# ML estimates (not calculations)

Q: What does ML-r²SCAN, quasi-harmonic to first order give for hexagonal Hf5N6 in P63/mcm?
A: The mean linear thermal expansion coefficient at room temperature from r2SCAN is 7.1 ×10⁻⁶ K⁻¹.

Task: estimate the ML-r²SCAN, quasi-harmonic to first order result for orthorhombic PbMg2GeN4 in Pmn21.
Answer: mean linear thermal expansion coefficient at room temperature from r2SCAN 5.0 ×10⁻⁶ K⁻¹